Crystal & Symmetry & Theory & Formation energy [eV per atom] \\
\hline
Ce2RhH3 & C2/m, no. 12 & ML-DFT (r2SCAN) & -0.64 \\
CaAs2O6 & P6_3/mcm, no. 193 & ML-DFT (r2SCAN) & -1.94 \\